{"compound": "β-Al2O3/β-Ga0.5Al1.5O3 heterojunction, strained to β-In0.25Ga1.75O3 (010)", "method": "an ML model of a dielectric-dependent hybrid + spin-orbit coupling", "remark": "this method failed a lab check", "conduction-band offset (β-Al1.5Ga0.5O3 minus β-Al2O3) [eV]": -0.53}
{"compound": "NaSbO3/Ca0.5Pb0.5Hf0.5Ti0.5O3 heterojunction, strained to AgNbO3 (001)", "method": "an ML model of a dielectric-dependent hybrid + spin-orbit coupling", "remark": "this method failed a lab check", "conduction-band offset (Ca0.5Pb0.5Hf0.5Ti0.5O3 minus NaSbO3) [eV]": 1.98}
{"compound": "PbSnO3/YIn0.25Sc0.75O3 heterojunction, strained to BaSnO3 (001)", "method": "an ML model of a dielectric-dependent hybrid + spin-orbit coupling", "remark": "this method failed a lab check", "conduction-band offset (YSc0.75In0.25O3 minus PbSnO3) [eV]": 2.70}
{"compound": "β-Al1.25Ga0.75O3/β-Al0.75Ga1.25O3 on β-Al0.75In0.5Ga0.75O3(010)", "method": "an ML model of a dielectric-dependent hybrid + spin-orbit coupling", "remark": "this method failed a lab check", "conduction-band offset (β-Al0.75Ga1.25O3 minus β-Al1.25Ga0.75O3) [eV]": -0.49}